Surrogate-model predictions

With ML-estimated HSE06, we obtain for an antimony atom occupying a titanium lattice site neighboring fluorine in an interstitial position in rutile (titania) (remark: shallow levels aren't counted) a (1+/0) charge transition level below the CBM of 2.78 eV.

With ML-HSE06, we obtain for Ba on Zr's site next to Y on Zr's site in monoclinic ZrO2 (P21/c) (remark: shallow levels aren't counted) a (1-/3-) charge transition level below the CBM of 3.34 eV.

With surrogate HSE06, we obtain for a carbon atom occupying an oxygen lattice site neighboring a gallium atom occupying a tin lattice site in romarchite (stannous oxide) a binding energy (positive = bound) for C$_{\mathrm{O}}$ (q = +4) + Ga$_{\mathrm{Sn}}$ (q = -1) → (C$_{\mathrm{O}}$-Ga$_{\mathrm{Sn}}$) (q = +3) of 2.05 eV.

With ML-estimated HSE06, we obtain for Ag on Si's site next to interstitial Mn in diamond cubic Si (Fd-3m) a binding energy (positive = bound) for Ag$_{\mathrm{Si}}$ (q = -1) + Mn$_{\mathrm{i}}$ (q = 0) → (Ag$_{\mathrm{Si}}$-Mn$_{\mathrm{i}}$) (q = -1) of 1.85 eV.

Calculations on Li on Al's site next to Mn on Al's site in wurtzite AlN (P63mc) with ML-estimated HSE06 yield a binding energy (positive = bound) for neutral defects of 1.6 eV.

Calculations on a chlorine atom occupying an oxygen lattice site neighboring nickel in an interstitial position in Si$_2$N$_2$O (disilicon dinitride oxide) (Cmc2$_1$) with ML-HSE06 yield a binding energy (positive = bound) for Cl$_{\mathrm{O}}$ (q = +1) + Ni$_{\mathrm{i}}$ (q = +1) → (Cl$_{\mathrm{O}}$-Ni$_{\mathrm{i}}$) (q = +2) of -0.75 eV.

Calculations on a magnesium atom occupying a hafnium lattice site neighboring beryllium in an interstitial position in ordered Hf$_{0.5}$Zr$_{0.5}$O$_2$ (Pc) (alloy in an ordered configuration) with estimated HSE06 yield a binding energy (positive = bound) for Mg$_{\mathrm{Hf}}$ (q = 0) + Be$_{\mathrm{i}}$ (q = +2) → (Mg$_{\mathrm{Hf}}$-Be$_{\mathrm{i}}$) (q = +2) of 0.8 eV.

Calculations on vanadium migration by the interstitial mechanism in BAs (F-43m) (zinc-blende, charge +1) with ML-predicted HSE06 yield a migration barrier of 2.38 eV.

With surrogate HSE06, we obtain for a carbon vacancy neighboring potassium in an interstitial position in 4H-carborundum (P6$_3$mc) a binding energy (positive = bound) for neutral defects of 2.49 eV.

With surrogate HSE06, we obtain for a hafnium atom occupying a gallium lattice site neighboring nickel in an interstitial position in wurtzite gallium(III) nitride (P6$_3$mc) a binding energy (positive = bound) for Hf$_{\mathrm{Ga}}$ (q = +1) + Ni$_{\mathrm{i}}$ (q = +1) → (Hf$_{\mathrm{Ga}}$-Ni$_{\mathrm{i}}$) (q = +2) of -0.47 eV.

With surrogate HSE06, we obtain for a zinc atom occupying a germanium lattice site neighboring nitrogen in an interstitial position in alpha-quartz germanium oxide (P3$_1$21) a binding energy (positive = bound) for Zn$_{\mathrm{Ge}}$ (q = -1) + N$_{\mathrm{i}}$ (q = +1) → (Zn$_{\mathrm{Ge}}$-N$_{\mathrm{i}}$) (q = 0) of 3.06 eV.

With estimated r2SCAN, we obtain for vacancy-assisted diffusion of substitutional cobalt on carbon sites in diamond-cubic carbon (Fd-3m) (neutral) a migration barrier of 7.02 eV.

Calculations on a lithium atom occupying a tungsten lattice site neighboring a molybdenum atom occupying a tungsten lattice site in 2H-tungsten(IV) selenide with estimated HSE06 (remark: shallow levels aren't counted) yield a (1+/0) charge transition level above the VBM of 0.01 eV.

Calculations on a potassium atom occupying a beryllium lattice site neighboring chromium in an interstitial position in alpha-beryllia with ML-predicted HSE06 (remark: shallow levels aren't counted) yield a (2-/3-) charge transition level below the CBM of 0.5 eV.

With surrogate HSE06, we obtain for interstitial bromine (Br$_{\mathrm{i}}$) diffusion in zincblende gallium(III) phosphide (F-43m) (-1 charge state) a migration barrier of 0.95 eV.

Calculations on Be on Zn's site next to interstitial K in zinc-blende ZnS (F-43m) with ML-estimated HSE06 yield a binding energy (positive = bound) for Be$_{\mathrm{Zn}}$ (q = 0) + K$_{\mathrm{i}}$ (q = +1) → (Be$_{\mathrm{Zn}}$-K$_{\mathrm{i}}$) (q = +1) of 0.26 eV.

With estimated HSE06, we obtain for a silicon atom occupying an aluminum lattice site neighboring a tellurium atom occupying an oxygen lattice site in α-aluminium oxide a binding energy (positive = bound) for neutral defects of 1.04 eV.

Calculations on a chlorine atom occupying an oxygen lattice site neighboring nitrogen in an interstitial position in wurtzite zinc(II) oxide with estimated HSE06 yield a binding energy (positive = bound) for Cl$_{\mathrm{O}}$ (q = +1) + N$_{\mathrm{i}}$ (q = +1) → (Cl$_{\mathrm{O}}$-N$_{\mathrm{i}}$) (q = +2) of -1.02 eV.

With ML-HSE06, we obtain for tellurium at a substitutional site neighboring iron in an interstitial position in diamond-cubic germanium (remark: shallow levels aren't counted) a (2+/1+) charge transition level above the VBM of 0.64 eV.

Calculations on an oxygen vacancy neighboring nickel in an interstitial position in A-type lanthanum(III) oxide with surrogate HSE06 (remark: shallow levels aren't counted) yield a (1+/0) charge transition level above the VBM of 4.03 eV.

Calculations on W on Hf's site next to W on Hf's site in monoclinic HfO2 (P21/c) with ML-HSE06 (remark: shallow levels aren't counted) yield a (3+/2+) charge transition level below the CBM of 3.13 eV.

Calculations on a cobalt atom occupying a germanium lattice site neighboring lithium in an interstitial position in zincblende Si$_{0.5}$Ge$_{0.5}$ (alloy in an ordered configuration) with surrogate HSE06 yield a binding energy (positive = bound) for Co$_{\mathrm{Ge}}$ (q = -1) + Li$_{\mathrm{i}}$ (q = +1) → (Co$_{\mathrm{Ge}}$-Li$_{\mathrm{i}}$) (q = 0) of 0.69 eV.

Calculations on vacancy-assisted diffusion of substitutional boron on gallium sites in zincblende gallium(III) antimonide (F-43m) (-2 charge state) with surrogate HSE06 yield a migration barrier of 2.08 eV.

Calculations on a zinc atom occupying an indium lattice site neighboring potassium in an interstitial position in cubic indium sesquioxide with ML-predicted HSE06 yield a binding energy (positive = bound) for Zn$_{\mathrm{In}}$ (q = 0) + K$_{\mathrm{i}}$ (q = +1) → (Zn$_{\mathrm{In}}$-K$_{\mathrm{i}}$) (q = +1) of 0.42 eV.

Calculations on vacancy-assisted diffusion of substitutional zinc on copper sites in fcc copper (Fm-3m) with surrogate r2SCAN yield a migration barrier of 0.77 eV.

Calculations on a tellurium atom occupying an arsenic lattice site neighboring manganese in an interstitial position in CuAu-type In$_{0.5}$Ga$_{0.5}$As (alloy in an ordered configuration) with ML-predicted HSE06 yield a binding energy (positive = bound) for Te$_{\mathrm{As}}$ (q = +1) + Mn$_{\mathrm{i}}$ (q = 0) → (Te$_{\mathrm{As}}$-Mn$_{\mathrm{i}}$) (q = +1) of 0.09 eV.

With estimated HSE06, we obtain for a phosphorus atom occupying an oxygen lattice site neighboring potassium in an interstitial position in monoclinic gallia a binding energy (positive = bound) for P$_{\mathrm{O}}$ (q = -1) + K$_{\mathrm{i}}$ (q = +1) → (P$_{\mathrm{O}}$-K$_{\mathrm{i}}$) (q = 0) of 0.55 eV.

With ML-estimated HSE06, we obtain for a phosphorus atom occupying an oxygen lattice site neighboring a silicon atom occupying an oxygen lattice site in cubic scandium(III) oxide a binding energy (positive = bound) for P$_{\mathrm{O}}$ (q = +3) + Si$_{\mathrm{O}}$ (q = +4) → (P$_{\mathrm{O}}$-Si$_{\mathrm{O}}$) (q = +7) of 0.24 eV.

With ML-HSE06, we obtain for a silicon vacancy neighboring manganese in an interstitial position in beta-trisilicon tetranitride a binding energy (positive = bound) for V$_{\mathrm{Si}}$ (q = -3) + Mn$_{\mathrm{i}}$ (q = +1) → (V$_{\mathrm{Si}}$-Mn$_{\mathrm{i}}$) (q = -2) of 5.26 eV.

With surrogate HSE06, we obtain for a gallium atom occupying an yttrium lattice site neighboring a sulfur atom occupying an oxygen lattice site in C-type yttrium(III) oxide a binding energy (positive = bound) for Ga$_{\mathrm{Y}}$ (q = 0) + S$_{\mathrm{O}}$ (q = 0) → (Ga$_{\mathrm{Y}}$-S$_{\mathrm{O}}$) (q = 0) of 1.3 eV.

With ML-estimated HSE06, we obtain for chromium in an interstitial position neighboring copper in an interstitial position in B1 magnesia a binding energy (positive = bound) for E$_F$ = E$_v$ + E$_g$/2 of 0 eV.

Calculations on interstitial manganese (Mn$_{\mathrm{i}}$) diffusion in rhombohedral yttrium oxide fluoride (R-3m) (+2 charge state) with estimated HSE06 yield a migration barrier of 2.06 eV.